Machine-learning estimates, not calculations

formula, functional, remark, result
chalcopyrite CuInTe₂(110) deposited on tetragonal MnF₂(101), surrogate r2SCAN+rVV10, -, work per unit area to separate the interface into two free surfaces 0.3 J/m2
Pt(001) in contact with IrSi(011), surrogate r2SCAN+rVV10, "this method has passed no lab check, and failed one on pairs that react", reversible work per unit area to separate the interface into two free surfaces 4 J/m2
fcc Al(111) deposited on cubic AuZn(110), surrogate r2SCAN+rVV10, -, work per unit area to separate the interface into two free surfaces 2.2 J/m2
rock-salt TbTe(100) deposited on hexagonal SrPd₅(10-10), surrogate r2SCAN+rVV10, -, work per unit area to separate the interface into two free surfaces 2.5 J/m2
hexagonal YGa₂(11-20) deposited on pyrochlore Bi₂Ir₂O₇(111), surrogate r2SCAN+rVV10, -, work per unit area to separate the interface into two free surfaces 2.8 J/m2
monoclinic Ni₅Ge₃(100) deposited on tetragonal TaMoN(001), surrogate r2SCAN+rVV10, -, work per unit area to separate the interface into two free surfaces 2.1 J/m2
P4/mmm Ba2Nb5O9(001) on P63/mmc PtSb(10-10), surrogate r2SCAN+rVV10, -, work per unit area to separate the interface into two free surfaces 1.2 J/m2
hexagonal Be(0001) deposited on tetragonal Bi₂O₂Te(103), surrogate r2SCAN+rVV10, this method failed a lab check: work of separation, work per unit area to separate the interface into two free surfaces 1.6 J/m2
tetragonal AgAuF₄(112) deposited on rhombohedral Sr₂NI(0001), surrogate r2SCAN+rVV10, -, work per unit area to separate the interface into two free surfaces 1 J/m2
C2/m Al2O3(100) on Pna21 BiInO3(100), surrogate r2SCAN+rVV10, -, work per unit area to separate the interface into two free surfaces 1 J/m2
monoclinic MoO₂(100) deposited on C15 MgCu₂(111), surrogate r2SCAN+rVV10, -, work per unit area to separate the interface into two free surfaces 2 J/m2
hcp Lu(10-10) deposited on cementite-type Cr₃C(010), surrogate r2SCAN+rVV10, -, work per unit area to separate the interface into two free surfaces 4.2 J/m2
Ag(001) in contact with Ti-terminated CaTiO₃(010), surrogate r2SCAN+rVV10, this method failed a lab check: a work of adhesion's change between two substrates, reversible work per unit area to separate the interface into two free surfaces 0.9 J/m2
P42/mnm IrO2(100) on P-3m1 Hf2N2S(0001), surrogate r2SCAN+rVV10, this method failed a lab check: work of separation, work per unit area to separate the interface into two free surfaces 2.6 J/m2
fcc Pb(111) deposited on cubic K₂PdCl₆(111), surrogate r2SCAN+rVV10, this method failed a lab check: work of separation, work per unit area to separate the interface into two free surfaces 0.7 J/m2
Ta(110) in contact with W-terminated WC(0001), surrogate r2SCAN+rVV10, "this method has passed no lab check, and failed one on pairs that react", reversible work per unit area to separate the interface into two free surfaces 5.6 J/m2
orthorhombic MgTi₂O₅(110) deposited on orthorhombic FeP₂(010), surrogate r2SCAN+rVV10, -, work per unit area to separate the interface into two free surfaces 1.1 J/m2
R3m NiS(11-20) on Fddd TiSi2(111), surrogate r2SCAN+rVV10, -, work per unit area to separate the interface into two free surfaces 2 J/m2
stannite Ag₂ZnSnS₄(103) deposited on tetragonal BaCu₂O₂(100), surrogate r2SCAN+rVV10, -, work per unit area to separate the interface into two free surfaces 1 J/m2
P63/mmc PtSb(10-11) on I4/mmm ZrAl3(001), surrogate r2SCAN+rVV10, -, work per unit area to separate the interface into two free surfaces 3.4 J/m2
Pm-3m NbRh3(111) on P63/mcm Nb5N6(0001), surrogate r2SCAN+rVV10, -, work per unit area to separate the interface into two free surfaces 3 J/m2
cubic V₃Si(110) deposited on hexagonal NbAu₂(10-10), surrogate r2SCAN+rVV10, -, work per unit area to separate the interface into two free surfaces 5 J/m2
I41/amd Zr9S2(001) on I4/mmm Cs2HgO2(001), surrogate r2SCAN+rVV10, this method failed a lab check: work of separation, work per unit area to separate the interface into two free surfaces 1.3 J/m2
FeB-type ZrGe(110) deposited on cubic ScAl₃(100), surrogate r2SCAN+rVV10, -, work per unit area to separate the interface into two free surfaces 2.1 J/m2